Estimated by a model fitted to DFT

ML-r²SCAN+rVV10 run on Be(0001) on Ga2O3(11−20) (corundum structure) (remark: this method failed a lab check: a work of adhesion's change between two substrates) finished: work of separation (WoS) = 2.26 J m-2
ML-r²SCAN+rVV10 run on Pm-3m PaIr3(110) on P63/mmc Co(10-10) finished: work of interfacial separation = 4.64 J m-2
ML-r²SCAN+rVV10 run on film of hexagonal Mg(10-11) on monoclinic Ni5Ge3(110) finished: work of interfacial separation = 2.42 J m-2
ML-r²SCAN+rVV10 run on Pb(001) on an aluminium diboride-type YB2(10−11) substrate (remark: this method has passed no lab check, and failed one on pairs that react) finished: work of separation (WoS) = 1.43 J m-2
ML-r²SCAN+rVV10 run on film of β-Co(100) on tetragonal K2PtCl4(201) (remark: this method failed a lab check: work of separation) finished: work of interfacial separation = 0.65 J m-2
ML-r²SCAN+rVV10 run on film of rhombohedral CrBr3(0001) on hexagonal AlN(0001)A finished: work of interfacial separation = 0.35 J m-2
ML-r²SCAN+rVV10 run on film of L12 ThRh3(111) on cubic LaB6(111) finished: work of interfacial separation = 4.15 J m-2
ML-r²SCAN+rVV10 run on P-3m1 SnS2(0001) on P41212 SiO2(101) finished: work of interfacial separation = 0.9 J m-2
ML-r²SCAN+rVV10 run on film of orthorhombic AuSn4(110) on B1 MgO(100) (remark: this method failed a lab check: work of separation) finished: work of interfacial separation = 0.36 J m-2
ML-r²SCAN+rVV10 run on Cu(001) on a rock salt-type SrO(110) substrate (remark: this method failed a lab check: a work of adhesion's change between two substrates) finished: work of separation (WoS) = 1.38 J m-2
ML-r²SCAN+rVV10 run on film of orthorhombic Ge2ON2(110) on orthorhombic SrCaSi(001) finished: work of interfacial separation = 2.67 J m-2
ML-r²SCAN+rVV10 run on film of tetragonal FePt(001) on rhombohedral MoS2(0001) (remark: this method failed a lab check: work of separation) finished: work of interfacial separation = 1.8 J m-2